# Properties predicted by machine learning for possibly hypothetical materials (not calculations)

| crystal | symmetry | functional | interband ε2 (1 eV) |
|---|---|---|---|
| PdSnU | F-43m, No. 216 | ML-DFT (r2SCAN) | 22.4 |